Crystal  Functional  Shortest distance across [Å]
tetragonal YB<sub>4</sub> (100)/cubic LaSe (100)  ML-r2SCAN+rVV10  2.51
F-43m InP(100) on Pnma YScO3(001)  ML-r2SCAN+rVV10  2.10
rock-salt NaI (100)/tetragonal NbO<sub>2</sub> (101), lattice match 2  ML-r2SCAN+rVV10  2.31
Cmcm CaSO4(001) on P42/mnm ZnF2(100)  ML-r2SCAN+rVV10  2.08
bcc W (110)/hexagonal Zr<sub>5</sub>Al<sub>3</sub>C (0001)  ML-r2SCAN+rVV10  2.54
rhombohedral InF<sub>3</sub> (10-14)/cubic Sc<sub>2</sub>O<sub>3</sub> (110)  ML-r2SCAN+rVV10  2.00
hexagonal CrSb (10-11)/tetragonal TiAl (110)  ML-r2SCAN+rVV10  2.54
cubic Ar (100)/hexagonal ZrB<sub>2</sub> (0001), lattice match 2  ML-r2SCAN+rVV10  3.57
rock-salt KH (110)/tetragonal TiAl (110)  ML-r2SCAN+rVV10  1.81
F-43m AlAs(100) on P4mm BaTiO3(110)  ML-r2SCAN+rVV10  1.77
TaN (10-11) (P-6m2)/zircon-type ZrSiO<sub>4</sub> (100), lattice match 2  ML-r2SCAN+rVV10  2.01
tetragonal Sn (100)/cubic CoSi (100)  ML-r2SCAN+rVV10  2.56
P6422 TaSi2(10-10) on I4/mmm Ba2SnO4(001), fit 2  ML-r2SCAN+rVV10  1.83
trigonal Nd<sub>2</sub>O<sub>2</sub>S (01-11)/trigonal BaMg<sub>2</sub>P<sub>2</sub> (0001)  ML-r2SCAN+rVV10  2.01
cubic YH<sub>2</sub> (110)/tetragonal BaTe<sub>3</sub> (001)  ML-r2SCAN+rVV10  2.87
hexagonal Nb<sub>2</sub>GaC (0001)/cubic HfW<sub>2</sub> (111)  ML-r2SCAN+rVV10  2.71
bcc Cr (100)/rhombohedral RbSmS<sub>2</sub> (10-14)  ML-r2SCAN+rVV10  2.46
rhombohedral PdCoO<sub>2</sub> (01-12)/trigonal CaMg<sub>2</sub>Sb<sub>2</sub> (0001)  ML-r2SCAN+rVV10  1.98
α-AlAsO<sub>4</sub> (0001)/orthorhombic BaGeO<sub>3</sub> (001)  ML-r2SCAN+rVV10  1.76
CsCl-type PrHg (110)/cubic FeSi (110)  ML-r2SCAN+rVV10  2.63
cubic YbHg (111)/hexagonal BeO (11-20)  ML-r2SCAN+rVV10  2.42
cubic LuPd (110)/cubic InSb (110)  ML-r2SCAN+rVV10  2.79
monoclinic Cu<sub>2</sub>GeS<sub>3</sub> (010)/anti-Ruddlesden–Popper Ca<sub>4</sub>Bi<sub>2</sub>O (001)  ML-r2SCAN+rVV10  2.65
antiperovskite Ti<sub>3</sub>AlN (100)/cubic LaMg<sub>2</sub> (111)  ML-r2SCAN+rVV10  2.53